Output of a DFT surrogate for possibly hypothetical materials.

With ML-r2SCAN, we obtain for Cu3V (Pmmm) a stiffness matrix element C12 of 116 GPa.